Estimated by a model fitted to DFT

3C-silicon carbide, diffusion of Si-site Mo via Si vacancies, q=-2
functional: ML-DFT (r2SCAN)
migration barrier: 4.12 eV

zircon-type hafnium silicate, Mn_i migration, q=0
functional: surrogate DFT (r2SCAN)
migration barrier: 0.46 eV

diamond-cubic silicon, diffusion of Si-site Co via Si vacancies, q=+1
functional: ML-predicted DFT (r2SCAN)
migration barrier: 1.37 eV

tetragonal zirconia, Nb_i migration, q=+5
functional: ML-estimated DFT (r2SCAN)
migration barrier: 2.9 eV